Machine-learning estimates, not calculations

Task: estimate the ML-estimated r2SCAN+rVV10 result for a TaN (112̄0) (P6̄2m)/wurtzite-derived Mg₂PN₃ (100) junction (remark: this method failed a lab check: work of separation).
Answer: work of separation per unit area 0.94 J m⁻²

Task: estimate the ML-estimated r2SCAN+rVV10 result for a cubic YH₂ (110)/hexagonal HfB₂ (101̄1) junction.
Answer: work of separation per unit area 2.01 J m⁻²